Surrogate-model predictions

ML-predicted r2SCAN+rVV10 run on P4/mbm Ta3B2(100) on I-42m V3S(110) finished: work of separation = 4.75 J/m²
ML-predicted r2SCAN+rVV10 run on Pmmn Cu3Al(100) on I41/a BaAu2O4(110) (remark: this method failed a lab check: work of separation) finished: work of separation = 3.1 J/m²
ML-predicted r2SCAN+rVV10 run on hexagonal C(0001) deposited on Mo₅Ge₃(110) finished: work of separation = 0.46 J/m²
ML-predicted r2SCAN+rVV10 run on Pt₂Ge(112̄1) deposited on Pt₂B(0001) finished: work of separation = 3.26 J/m²
ML-predicted r2SCAN+rVV10 run on Mo₅Ge₃(100) deposited on Fe(100) finished: work of separation = 3.42 J/m²
ML-predicted r2SCAN+rVV10 run on Zr₂Ni(110) deposited on TaNi₂(112) finished: work of separation = 4.74 J/m²
ML-predicted r2SCAN+rVV10 run on ZrRh₃(100) deposited on Ta(111) finished: work of separation = 5.77 J/m²
ML-predicted r2SCAN+rVV10 run on Ba(110) on top of TaN-terminated Ta₂N(112̄1) (remark: this method has passed no lab check, and failed one on pairs that react) finished: work of separation = 1.7 J/m²